ML-DFT (r2SCAN) predicts that Mo2 Nb3 Zn1 in P63/mmc, hexagonal has a reflectance (633 nm) of 62.4 %. ML-r2SCAN+rVV10 shifted to the HSE06 gap predicts that GeTeS in P21/c has an estimated onset above band gap of 0.349 eV.